Estimates for ideal, clean interfaces

When the ZrIr3(100)/AlO2H(100) interface is calculated with estimated r2SCAN+rVV10 (remark: this method failed a lab check: work of separation), the work of separation is 1.32 J/m².
When I41md NbAs(103) on Pnma SrCaSi(100) is calculated with estimated r2SCAN+rVV10 (remark: this method failed a lab check: work of separation), the work of separation is 1.14 J/m².
We ran estimated r2SCAN+rVV10 on the BaAgP(10-10)/CuPN2(101) interface and found that its work of separation is 2.12 J/m².
We ran estimated r2SCAN+rVV10 on Fd-3m YPt2(110) on Pm-3m Na3OCl(110) (remark: this method failed a lab check: work of separation) and found that its work of separation is 1.16 J/m².
We ran estimated r2SCAN+rVV10 on Pm-3m ThTe(110) on P6222 TaGe2(10-10) and found that its work of separation is 2.24 J/m².
We ran estimated r2SCAN+rVV10 on the CdSnP2(101)/InP(110) interface and found that its work of separation is 0.97 J/m².
We ran estimated r2SCAN+rVV10 on the SnNb2O6(100)/rhombohedral LaAlO3(0001) interface and found that its work of separation is 0.91 J/m².
When the Ta3AlC2(0001)/Rb2PtS2(001) interface is calculated with estimated r2SCAN+rVV10 (remark: this method failed a lab check: work of separation), the work of separation is 0.64 J/m².
When the SmRh(110)/Pt2Si(101) interface is calculated with estimated r2SCAN+rVV10, the work of separation is 2.96 J/m².
When P63/mmc Zr(10-11) on Pbam Bi2Al4O9(010) is calculated with estimated r2SCAN+rVV10 (remark: this method failed a lab check: work of separation), the work of separation is 3.43 J/m².
We ran estimated r2SCAN+rVV10 on the ThN(100)/LaTaO4(001) interface (remark: this method failed a lab check: work of separation) and found that its work of separation is 1.59 J/m².
When the Nb2Se(100)/WSi2(101) interface is calculated with estimated r2SCAN+rVV10, the work of separation is 2.21 J/m².